Crystal & Theory & Remark & Effective metal work function [eV] \\
\hline
amorphous HfSiO$_{4}$ with a crystalline Zr metal gate, with 4.5 O/nm² at the interface & ML-r2SCAN meta-GGA & a learned potential made the glass; this method failed a lab check & 3.92 \\
amorphous Al$_{2}$O$_{3}$ with a crystalline TiZrN$_{2}$ metal gate & ML-r2SCAN meta-GGA & a learned potential made the glass; this method failed a lab check & 3.21 \\
amorphous HfO$_{2}$ with a crystalline Nb$_{3}$TaN$_{4}$ metal gate & ML-r2SCAN meta-GGA & a learned potential made the glass; this method failed a lab check & 3.96 \\
amorphous Al$_{2}$O$_{3}$ with a crystalline VC metal gate & ML-r2SCAN meta-GGA & a learned potential made the glass; this method failed a lab check & 4.43 \\
crystalline Mo3CaN4 on amorphous Al2O3 with 7 O/nm² between them & ML-r2SCAN meta-GGA & a learned potential made the glass; this method failed a lab check & 5.14 \\
amorphous Al$_{2}$O$_{3}$ with a Fe$_{3}$Sc metal gate & ML-r2SCAN meta-GGA & a learned potential made the glass; this method failed a lab check & 3.68 \\
amorphous ZrO$_{2}$ with a crystalline IrNi metal gate & ML-r2SCAN meta-GGA & a learned potential made the glass; this method failed a lab check & 4.80 \\
amorphous HfO$_{2}$ with a SbNb metal gate & ML-r2SCAN meta-GGA & a learned potential made the glass; this method failed a lab check & 4.50 \\
LuZr on amorphous SiO2 & ML-r2SCAN meta-GGA & a learned potential made the glass; this method failed a lab check & 3.34 \\
amorphous SiO$_{2}$ with a BeIn metal gate & ML-r2SCAN meta-GGA & a learned potential made the glass; this method failed a lab check & 3.98 \\
amorphous ZrO$_{2}$ with a crystalline Tl$_{3}$Al metal gate, with 4.5 O/nm² at the interface & ML-r2SCAN meta-GGA & a learned potential made the glass; this method failed a lab check & 4.33 \\
amorphous ZrO$_{2}$ with a CoLu metal gate, with 2 O/nm² at the interface & ML-r2SCAN meta-GGA & a learned potential made the glass; this method failed a lab check & 3.55 \\
amorphous HfSiO$_{4}$ with an IrY metal gate, with 2 O/nm² at the interface & ML-r2SCAN meta-GGA & a learned potential made the glass; this method failed a lab check & 3.87 \\
amorphous ZrO$_{2}$ with a Mo$_{3}$Tl metal gate, with 2 O/nm² at the interface & ML-r2SCAN meta-GGA & a learned potential made the glass; this method failed a lab check & 4.24 \\
amorphous SiO$_{2}$ with a ZrBe metal gate & ML-r2SCAN meta-GGA & a learned potential made the glass; this method failed a lab check & 3.65 \\
amorphous SiO$_{2}$ with a PbZr metal gate & ML-r2SCAN meta-GGA & a learned potential made the glass; this method failed a lab check & 4.15 \\